ML-r²SCAN predicts that V3W on top of amorphous HfO2 (remark: a learned potential made the glass; this method failed a lab check) has an eWF of 3.77 eV.

ML-r²SCAN gives AgPt on top of amorphous HfSiO4 (remark: a learned potential made the glass; this method failed a lab check) an eWF of 4.49 eV.

ML-r²SCAN predicts that crystalline AuTc on top of amorphous HfO2 (remark: a learned potential made the glass; this method failed a lab check) has an eWF of 4.60 eV.

ML-r²SCAN gives largely disordered HfNi on top of amorphous HfSiO4, with 7 interfacial O atoms per nm² (remark: a learned potential made the glass; this method failed a lab check) an eWF of 4.05 eV.

ML-r²SCAN gives W3Tc on top of amorphous Al2O3 (remark: a learned potential made the glass; this method failed a lab check) an eWF of 4.10 eV.

ML-r²SCAN predicts that Al3Tl on top of amorphous SiO2 (remark: a learned potential made the glass; this method failed a lab check) has an eWF of 3.85 eV.

ML-r²SCAN predicts that SbNi3 on amorphous HfO2 (remark: a learned potential made the glass; this method failed a lab check) has an eWF of 4.36 eV.

ML-r²SCAN gives Ni3Ru on top of amorphous HfO2, with 7 interfacial O atoms per nm² (remark: a learned potential made the glass; this method failed a lab check) an eWF of 5.45 eV.

ML-r²SCAN predicts that C3Au on top of amorphous Al2O3 (remark: a learned potential made the glass; this method failed a lab check) has an eWF of 4.38 eV.

ML-r²SCAN predicts that Ti3Nb on top of amorphous Al2O3, with 7 interfacial O atoms per nm² (remark: a learned potential made the glass; this method failed a lab check) has an eWF of 3.76 eV.

ML-r²SCAN gives Cd3Ti on top of amorphous Al2O3, with 4.5 interfacial O atoms per nm² (remark: a learned potential made the glass; this method failed a lab check) an eWF of 4.31 eV.

ML-r²SCAN gives crystalline HfMoC2 on amorphous Al2O3 (remark: a learned potential made the glass; this method failed a lab check) an eWF of 3.92 eV.